tetragonal ordered ZnTe₀.₂₅S₀.₇₅ (No. 121)
functional: ML-DD-RSH-CAM with spin-orbit coupling
estimated E_g: 3.07 eV

trigonal RaScAtO₆ (No. 149)
functional: ML-HSE06
estimated E_g: 2.66 eV

monoclinic LiGa₂O₂(PO₄) (No. 13)
functional: ML-HSE06
estimated E_g: 5.58 eV

monoclinic Mg₈Sn₈Sb₁₅S (No. 5)
functional: ML-HSEsol
estimated E_g: 0.00 eV

monoclinic AlSI (No. 14)
functional: ML-HSE06
estimated E_g: 4.18 eV

triclinic Ba₄LiMg₃TcO₁₀ (No. 2)
functional: ML-HSE06
estimated E_g: 1.64 eV

tetragonal KSn₄O₅F (No. 123)
functional: ML-HSE06
estimated E_g: 2.17 eV

triclinic Na₂Au₂SnS₄ (No. 2)
functional: ML-HSE06
estimated E_g: 2.62 eV

CuHg2InTe4 (C2221)
functional: ML-HSE06
estimated E_g: 0.52 eV

orthorhombic ZnMnSb (No. 62)
functional: ML-HSE06
estimated E_g: 0.00 eV

monoclinic Na₃La₄AgTe₄S₄ (No. 8)
functional: ML-HSE06
estimated E_g: 2.09 eV

monoclinic Lu₂Fe₂O₄(OH)₂Se (No. 11)
functional: ML-DD-RSH-CAM with spin-orbit coupling
estimated E_g: 3.03 eV

Li2Pb5Cl12 (C2/m)
functional: ML-HSE06
estimated E_g: 4.22 eV

Mg2CdWO6 (P21)
functional: ML-HSE06
estimated E_g: 4.41 eV

monoclinic MgSnI₄ (No. 12)
functional: ML-HSE06
estimated E_g: 2.52 eV

triclinic Al₂Ge₄Se₃S₃O (No. 2)
functional: ML-DD-RSH-CAM with spin-orbit coupling
estimated E_g: 2.06 eV

Ba3Sb2P4 (Cc)
functional: ML-HSE06
estimated E_g: 1.13 eV

rhombohedral Ba₄Nb₂TcO₁₂ (No. 160)
functional: ML-HSE06
estimated E_g: 1.67 eV

triclinic RbHMoO₄ (No. 1)
functional: ML-HSE06
estimated E_g: 5.79 eV

tetragonal ordered Mg₀.₅Hg₀.₂₅Zn₀.₂₅S (No. 121)
functional: ML-HSE06
estimated E_g: 2.82 eV

LaTi4S8 (R-3m)
functional: ML-HSE06
estimated E_g: 0.00 eV

hexagonal Ti₂VAl₅B₁₆ (No. 191)
functional: ML-HSE06
estimated E_g: 0.00 eV

C12H12BF2N3O (P-1)
functional: ML-HSE06
estimated E_g: 3.25 eV

Na2Ti2O5 (C2/m)
functional: ML-HSE06
estimated E_g: 5.04 eV